# Predictions of a model fitted to DFT for materials that may not exist (not simulated directly)

## Cs5GaTe2S4 in R3m
ML-r2SCAN+rVV10 results
hole mass: 3.2 m_e

## Sr3MgTe4 in Pmn21
ML-r2SCAN+rVV10 results
shear modulus: 11 GPa

## MgPtRuNb in I-4m2
ML-r²SCAN results
shear modulus: 88 GPa

## Ir in Fm-3m, dilute Al impurity
ML-r²SCAN results
heat of solution from its element: -1.7 eV

## PaOIBr in R3m, (10-14) surface
ML-r²SCAN results
work function: 4.4 eV

## monolayer BiOI on Pd(100)
ML-r2SCAN+rVV10 with HSE06 band edges results
remark: this method failed a lab check
electron barrier: -0.2 eV

## Fe3Rh4Ge in P4/mmm
ML-r²SCAN results
plasma frequency: 4.2 eV

## Mn2MgGe3S3O3 in P-1
ML-HSE06 results
estimated band gap: 1.7 eV

## Hf3PbO8 in I4/m, paired Pb-on-Hf and Hf-on-Pb antisites, charge: 0
ML-r²SCAN results
energy to exchange two nearby atoms: 0.9 eV

## WFe4Co in P3m1, (11-21) surface
ML-r²SCAN results
surface energy: 2.9 J/m2

## melt-quenched amorphous GeSbTeSe (atomic ratio Ge:Sb:Te:Se = 14:3:71:12)
ML-r2SCAN+D3 results
remark: a learned potential made the glass
formation energy: 0.1 eV/atom

## amorphous In11Te78S8Se3
ML-r2SCAN with HSE06's shift results
remark: a learned potential made the glass; this method failed a lab check
estimated Tauc gap: 0.6 eV